ordered Mg<sub>0.5</sub>Zn<sub>0.5</sub>Se (space group No. 62)
functional: ML-r2SCAN+rVV10 and r2SCAN
electron-polaron mass m<sub>pol</sub>: 0.223 mₑ